* CaSi2As2 (P3221), (0001) surface, from the bulk band edges: ML-r2SCAN VBM depth below vacuum 4.45 eV